Surrogate-model predictions

At the ML-r2SCAN+rVV10 level, Mg(0001)/polar orthorhombic hafnia-type HfO₂(110) (remark: this method failed a lab check: a work of adhesion's change between two substrates) shows a W_sep of 1.18 J/m².

According to ML-r2SCAN+rVV10, TmIn₃(110) grown on ZnF₂(100) (remark: this method failed a lab check: work of separation) has a W_sep of 1.63 J/m².

At the ML-r2SCAN+rVV10 level, TbMg(111) grown on Ir₃Si(101) shows a W_sep of 4.12 J/m².

At the ML-r2SCAN+rVV10 level, Im-3m Fe(100) on P63/mmc Mo2GaC(0001) shows a W_sep of 5.01 J/m².

According to ML-r2SCAN+rVV10, PdAs₂(110) grown on Ni₃P(110) has a W_sep of 2.01 J/m².

According to ML-r2SCAN+rVV10, Cu(111) grown on ScAuSn(110) (remark: this method failed a lab check: work of separation) has a W_sep of 2.71 J/m².

At the ML-r2SCAN+rVV10 level, NbRh₃(100) grown on CaCN₂(011̄2) (remark: this method failed a lab check: work of separation) shows a W_sep of 1.26 J/m².

According to ML-r2SCAN+rVV10, RuO₂(101) grown on NdGa₂(0001) has a W_sep of 4.26 J/m².